- HfN2Sr (P4/nmm, no. 129), Li(Sr) defect: ML-DFT-HSE06 (remark: further charges may be stable) E(0/-) - E_VBM 0.05 eV
- GaN/Zn0.9375Mg0.0625O heterostructure, coherently strained to (10−10)-oriented GaN: ML-HSE06 + spin-orbit coupling (remark: this method failed a lab check) band offset CBM(second layer) − CBM(first layer) -0.28 eV
- glassy SiTe (atomic ratio Si:Te = 32:68): an ML model of a learned potential ρ_mass 4.27 g/cm3
- GaLiTe2 (I-42d, no. 122): ML-r2SCAN and r2SCAN+rVV10 ε_s 9.0
- Cmcm VB(010) on P41212 SiO2(001): ML-r2SCAN+rVV10 with HSE06 band edges (remark: this method failed a lab check) n-type Schottky barrier height 3.04 eV
- glassy InSiSbSe (atomic ratio In:Si:Sb:Se = 19:9:19:53): ML-r2SCAN+rVV10 (remark: a learned potential made the glass) formation energy per atom -0.33 eV atom⁻¹
- Al2In4Ti18Y2Zn (C2/m, no. 12), (011) slab: ML-DFT-r2SCAN electron work function 3.74 eV
- Gd3Mo3Pt13Ti15 (P4/mmm, no. 123), (100) slab: ML-RPBE RPBE ΔE_ads(*O) -2.69 eV